Properties predicted by machine learning for materials that may not exist

When Te0.61Si0.28Ag0.11 glass is calculated with ML-r2SCAN with HSE06's shift (remark: a learned potential made the glass; this method failed a lab check), the estimated Tauc gap is 0.72 eV. When Cs10Li15Au12Br18 (P2/m, #10) is calculated with ML-r2SCAN+rVV10, the energy of formation is -1.34 eV per atom. When Sn0.32S0.27Te0.22Ga0.19 glass is calculated with ML-r2SCAN+rVV10 (remark: a learned potential made the glass), the density is 5.03 g/cm³. We ran ML-DFT (r2SCAN) on BaTi2Ag8Pd6Pt12 (P4/mmm, #123) and found that its shear modulus is 52 GPa. When LiTi4O5 (I4/m) is calculated with ML-DFT (r2SCAN), the plasma frequency is 2.81 eV. We ran ML-r2SCAN+rVV10 on Rb2Ge3O6 (P-1, #2) and found that its energy of formation is -1.82 eV per atom. We ran ML-DFT (r2SCAN) on Ni alloyed with Mo (T = 800 K) and found that its free energy of segregation to grain boundaries is -0.28 eV. When MgSiN2(010) covered by Pt(111) is calculated with ML-r2SCAN+rVV10 with HSE06 band edges, the electron barrier is 3.38 eV. When MgF2(101) covered by Pd(111) is calculated with ML-r2SCAN+rVV10 (remark: this method failed a lab check), the work of separation is 0.59 J/m². We ran ML-r2SCAN+rVV10 on the (100) surface of Hf3Sc2Ti3WN9 (P4mm) and found that its work function is 2.75 eV. When MoSSe monolayer (Se side down) on a HfN(100) electrode is calculated with ML-r2SCAN+rVV10, the unrelaxed work of separation is 1.19 J/m². We ran ML-r2SCAN+rVV10 on ZrS2(0001) [P-3m1]/SiGe(110) [F-43m] (remark: this method failed a lab check) and found that its work of separation is 0.45 J/m².